Estimates, from a fitted model

compound | ML-estimated heat of formation [eV per atom]
HoO₂: -3.4
CaH₄SeO₆: -1.5
Hf₆C₅: -1.1
K₂O₃: -1.1
PbNa₂O₃: -1.5
R3̄m AgTmS₂: -1.5
Si0.14Ge0.86O2: -2.1
AlP₂I₉: -0.33